tetragonal SrFe2S4 (I4/m) by ML-r2SCAN => effective mass of electrons along the crystallographic c axis 2.11 m₀
orthorhombic Zr2Sc3MnZn2 (Pmmm) by ML-r2SCAN => Debye-averaged speed of sound 3.07 km s⁻¹
tetragonal Hf3TiSn8N8 (P4/mmm) by ML-r2SCAN => ε2^inter(0.5 eV) 36.2
monoclinic Mg2Ti4GeO12 (P21) by ML-PBE0 => volume per atom 10.7 Å^3/atom
hexagonal Sc4GaSiC2 (P-6m2) by ML-r2SCAN => vibrational free energy F_vib at T = 600 K -80 meV per atom
Ho10Te14PdRh2Pb2 (Pm) by ML-r2SCAN => VLT (10 nm film) 41.1 %
hexagonal LaMg2In3 (P63/mmc) by ML-r2SCAN => bare intraband plasma frequency ħω_p 4.30 eV
cubic Cd3BeS4 (P-43m), indium-for-cadmium substitution (In(Cd)), in the growth environment that most promotes this defect by ML-r2SCAN with HSE06 band edges (remark: further charges may be stable) => formation energy at the VBM for charge state 0 0.83 eV